Rough figures, taken from calculations and perturbed at random.

Checked the approximate HSE06 complex binding energy (> 0 is attractive) for Fermi level in the middle of the gap for a phosphorus antisite on the indium site paired with substitutional silicon on the indium site in indium phosphide and got 0.02 eV.
For reference, the approximate PBE0 complex binding energy (> 0 is attractive) for B_Si^0 + C_Si^+1 -> (B_Si-C_Si)^+1 for substitutional boron on the silicon site paired with substitutional carbon on the silicon site in α-quartz silica (remark: the host may rearrange around B_Si–C_Si(+1)) is about 0.72 eV.
The approximate HSE06 number for the complex binding energy (> 0 is attractive) for Fermi level at the host's own trapped hole's level of substitutional calcium on the zirconium site paired with substitutional hafnium on the zirconium site in baddeleyite (zirconium dioxide) (remark: the host may rearrange around Ca_Zr–Hf_Zr(0); the host may rearrange around Ca_Zr(0)) is about -0.02 eV.
The complex binding energy (> 0 is attractive) for Al_Y^0 + Zr_Y^+1 -> (Al_Y-Zr_Y)^+1 that approximate PBE0 assigns to substitutional aluminum on the yttrium site paired with substitutional zirconium on the yttrium site in C-type yttria is about 0.5 eV.
In this work, the complex binding energy (> 0 is attractive) for B_Ga^0 + V_As^+1 -> (B_Ga-V_As)^+1 for B on Ga's site next to a vacancy of As in zinc-blende GaAs (F-43m) (remark: B_Ga–v_As can rearrange into a lower defect; v_As can rearrange into a lower defect) at the approximate r²SCAN level is 0.6 eV.
